Machine-learning estimates for possibly hypothetical materials (not calculations)

With ML-DD-r2SCANH, we obtain for orthorhombic LiSmMo2O8 (space group Ima2) (remark: 4f levels left out) an estimated band-gap energy of 5.80 eV.
With ML-HSE06, we obtain for Zn4B6O13 (space group R3m) an estimated band-gap energy of 5.53 eV.
Calculations on monoclinic Zr7Te8PtSe4 (space group C2/m) with ML-HSE06 yield an estimated band-gap energy of 0.00 eV.
Calculations on Na4AlSn2AsO8 (space group P42/m) with ML-HSE06 yield an estimated band-gap energy of 2.78 eV.
With ML-HSE06, we obtain for monoclinic CaP3 (space group P21/c) an estimated band-gap energy of 0.90 eV.
With ML-GW (G0W0@r2SCAN), we obtain for rhombohedral MnZrO3 (space group R-3c) an estimated band-gap energy of 4.24 eV.
With ML-HSE06, we obtain for rhombohedral SrPt(BO3)2 (space group R-3) an estimated band-gap energy of 4.00 eV.
With ML-HSE06, we obtain for rhombohedral Li2FeNpS6 (space group R-3) an estimated band-gap energy of 0.95 eV.
With ML-HSE06, we obtain for trigonal B2Sb8As16O39 (space group P-3m1) an estimated band-gap energy of 3.88 eV.
Calculations on monoclinic Y7RhO12 (space group C2/c) with ML-HSE06 yield an estimated band-gap energy of 3.38 eV.
Calculations on monoclinic HgBeSe2 (space group C2/c) with ML-HSE06 yield an estimated band-gap energy of 2.20 eV.
With ML-HSE06, we obtain for orthorhombic Nb2ON2F (space group Cmmm) an estimated band-gap energy of 0.00 eV.
Calculations on rhombohedral GaTi4Te8 (space group R3m) with ML-HSE06 yield an estimated band-gap energy of 0.55 eV.
With ML-HSE06, we obtain for triclinic GaAuI6 (space group P-1) an estimated band-gap energy of 1.37 eV.
Calculations on CeTh7O16 (space group C2/m) with ML-HSE06 yield an estimated band-gap energy of 3.57 eV.
Calculations on tetragonal Sr2LuRuO6 (space group I4/mmm) with ML-HSE06 yield an estimated band-gap energy of 2.09 eV.